# Output of a DFT surrogate for materials that may not exist

Within ML-GGA-PBEsol, the (10-14) surface plane of BiCo2Mo2 (No. 166) is found to have a work function of 4.21 eV. the GaP0.1875Sb0.8125/GaSb interface (substrate: In0.875Al0.125As(001)) was studied in ML-HSE06 + spin-orbit coupling (remark: this method failed a lab check), where its electron barrier from the first layer into the second equals 0.17 eV. Within ML-HSE, the (011) surface of Ca(AlH4)2 (Fddd) (from the bulk band edges) is found to have an ionization potential of 7.38 eV. Within ML-r2SCAN+rVV10, melt-quenched amorphous zinc indium tin oxide (In/(Zn+In+Sn) = 0.17, Sn/(Zn+In+Sn) = 0.06) (remark: a learned potential made the glass) is found to have a Young's modulus of 98 GPa.